NbS3Sr (No. 194) by ML-r²SCAN => ε″ (interband, 0.5 eV) 6.4
BiNb2 (No. 129) by ML-r2SCAN+rVV10 => ε″ (interband, 0.5 eV) 41.0
Bi2Po3 (R-3m) by ML-r2SCAN+rVV10 => ε″ (interband, 0.5 eV) 23.0
SbSr (No. 194) by ML-r2SCAN+rVV10 => ε″ (interband, 0.5 eV) 0.368
Zr5HfSi6 (C2/m) by ML-r²SCAN => ε″ (interband, 0.5 eV) 56
Al2GaRh5Si2 (No. 127) by ML-r²SCAN => ε″ (interband, 0.5 eV) 47
Li2U2Al2InRu2 (P-4m2) by ML-r²SCAN => ε″ (interband, 0.5 eV) 44.5
CCoPdPt (No. 160) by ML-r²SCAN => ε″ (interband, 0.5 eV) 74